Surrogate-model predictions

Task: estimate the estimated HSE06 result for the As_O-Si_Ga complex in monoclinic Ga2O3.
Answer: association energy for As_O(0) + Si_Ga(+1) → As_O–Si_Ga(+1) -0.05 eV

Q: What does ML-predicted HSE06 give for one La atom in place of a host Zr atom immediately neighbouring the V_Zr defect in monoclinic ZrO2 in P21/c (remark: shallow levels aren't counted)?
A: The energy of the 0/-1 transition below the conduction band bottom is 4.04 eV.

Task: estimate the ML-predicted HSE06 result for copper replacing a hafnium atom paired with titanium in place of one hafnium atom in monoclinic HfO2 in P21/c.
Answer: binding energy with pair and constituents neutral 0.31 eV

Task: estimate the surrogate r2SCAN result for interstitially diffusing C in the 0 charge state in Al2O3 (corundum).
Answer: migration enthalpy 2.94 eV